compound	space group	case	theory	remark	result
RbH6C14Br2N3	I41/amd	-	ML-r2SCAN	-	hole mass (in the ab plane) 4.5 m_e
BiNi₂Zn₆	I4₁/a, No. 88	-	ML-r2SCAN	-	lowest plasma frequency 4.22 eV
La4TlCu5Ir	I4/mmm	-	ML-r2SCAN	-	interband ε2 (0.75 eV) 47.2
Bi₂EuOTi₂	P4/mmm, No. 123	-	ML-r2SCAN	-	density 8.50 g/cm³
NbPdPt₂	Pmmn, No. 59	-	ML-r2SCAN	-	mean sound speed 2.69 km/s
CaRh2B4	Immm	-	ML-r2SCAN	-	bulk over shear modulus 1.78
tetragonal Zr₅Te₄(110)/tetragonal Bi₂O₂Te(103) interface, fit 2	-	-	ML-r²SCAN+rVV10	-	interface dipole -0.42 eV
Zr8Ti12Cu5N15	P-42m	-	ML-r2SCAN	-	cohesive energy 6.37 eV/atom
scandium orthoaluminate (ScAlO₃)	Pnma, No. 62	interstitial H atom, in the growth limit that most favours this defect	ML-r²SCAN with HSE06 band edges	further charges may be stable	formation energy with Fermi level at valence band top (charge 0) 4.10 eV
CrHfSi₄	Cmmm, No. 65	-	ML-PBEsol	-	size of the spin polarisation at Fermi level 0.6 %
GeKS₄Sc	P2₁, No. 4	-	ML-DD-r²SCANH	-	excess of the least direct gap over the band gap by DD-r2SCANH 0.083 eV
NaS₄Tl₂U	P2/m, No. 10	-	ML-r²SCAN+rVV10	-	estimated least direct gap with spin-orbit coupling 0.71 eV
AcAsCaTe	R3m, No. 160	-	ML-r²SCAN+rVV10 and r²SCAN	-	largest thickness coupling k2 0.19 %
AlSi₂Y₆	Immm, No. 71	-	ML-r2SCAN	-	transverse sound speed 3.07 km/s
SrCaSbF	R3m	-	ML-r2SCAN	-	highest polar longitudinal frequency 316 cm-1
Ti2AlCu2Bi6S15	C2	-	ML-r2SCAN	-	distance to the next valence band of its spin 0.199 eV